Machine-learning estimates, not calculations

We ran estimated r²SCAN+rVV10 on a cubic VTc(100)/tetragonal FeNi(001) junction and found that its work of separation is 5.1 J/m2.